These calculated values have been blurred a little, so none is exact

approximate HSE06 run on InGaZnO4 (P2/m), nearest-neighbour configuration of Sn substituting for Ga and W at a site normally held by In, an ordered alloy (remark: Sn_Ga–W_In(+4) can rearrange into a lower defect; Sn_Ga–W_In(+4) may not be converged; Sn_Ga–W_In(+3) can rearrange into a lower defect) finished: thermodynamic +4/+3 level above the valence band = 2.01 eV
approximate HSE06 run on Hf0.5Zr0.5O2 in hafnia's polar orthorhombic form, with Hf and Zr in alternate (001) planes, Y on the Zr sublattice immediately neighbouring C on the O sublattice finished: CBM-referenced depth of ε(+2/+1) = 3.24 eV
approximate HSE06 run on HfSiO4 (I41/amd), nearest-neighbour pair of a single Si atom replacing Hf and substitutional N on the O site finished: position of the +3/+1 level above the VBM = 2.4 eV
approximate HSE06 run on orthorhombic Si2N2O, empty Si lattice site with the V_N defect as its nearest neighbour (remark: v_N–v_Si(-1) can rearrange into a lower defect; v_N–v_Si can rearrange into a lower defect) finished: 0/-1 level, VBM-referenced = 1.05 eV
approximate HSE06 run on MgO (Fm-3m), O vacancy finished: transition level above valence band (+2/+1) = 1.97 eV
approximate HSE06 run on β-Si3N4 (P63/m), vacant Si site paired with one Ge atom in place of a host Si atom at nearest-neighbour distance (remark: Ge_Si–v_Si can rearrange into a lower defect) finished: 0/-1 level relative to the VBM = 1.3 eV
approximate r2SCAN run on LaAlO3 (R-3c), +2 state of Pd on interstitial sites, rhombohedral finished: migration barrier (in all three dimensions) = 3.42 eV
approximate HSE06 run on α-Al2O3, Ga_Al-Ga_Al complex (remark: some electrons of Ga_Al–Ga_Al(-2) may be the host's own; some electrons of Ga_Al(-2) may be the host's own) finished: pair binding energy at total charge -2 = -0.02 eV